A fitted model's guesses for real and hypothetical materials:

Calculations on CaSrHgSn (P4/nmm) with ML-DFT (r2SCAN) yield a mean κ_lat at 300 K with no phonon–isotope scattering (r2SCAN phonon BTE) of 0.90 W/(m·K).
Calculations on Y4Ni3Pt (R-3m) with ML-DFT (r2SCAN) yield an ωp of 5.25 eV.
With ML-DFT (r2SCAN), we obtain for Sr4Fe2Cu6Ru6Au (P4/mmm) an estimated energy band gap of 0.00 eV.
Calculations on the (10-10) surface of Zn3O2S (P31m) with ML-DFT (r2SCAN) yield an ionization potential of 6.14 eV.